Estimates, from a fitted model

Property summary for Ga1.6Fe0.4Se3: ML-estimated direct energy gap, 0.80 eV.
Property summary for Na4SrN2: ML-estimated direct energy gap, 1.06 eV.